Values estimated by a neural network (not simulated directly):

ML-r2SCAN, quasi-harmonic to first order gives Be1 Cd3 S4 (space group I-42m) a direction-averaged linear expansion coefficient αL(300 K) computed with the r2SCAN functional of 5.9 ppm/K. ML-HSE06 gives Ca2 Mn1 O6 Te1 (space group R3) an estimated band gap of 3.15 eV. ML-r2SCAN+rVV10 with HSE06 band edges predicts that P63/mmc Hf(0001) on I41/a BaWO4(001) (remark: this method failed a lab check) has a φBn of 1.13 eV. ML-HSE06 predicts that Mo1 Te6 Ti2 (space group C2/m) has an estimated band gap of 0.00 eV. ML-r2SCAN+rVV10 gives Cu1 S4 Sr1 Ta1 (space group C2/c) an estimated band gap of 1.82 eV. ML-HSE06 gives the Li interstitial in H1 Rb1 (space group Fm-3m) (remark: further charges may be stable) a trap level Et − Ev (+1/0) of 3.89 eV. ML-r2SCAN predicts that a (110)-oriented surface of Cr6 O1 (space group P42/mnm) has a WF of 4.05 eV. ML-r2SCAN with HSE06's shift gives Ti44Se56 glass (at.%) (remark: a learned potential made the glass; this method failed a lab check) an estimated Tauc optical gap of 2.12 eV.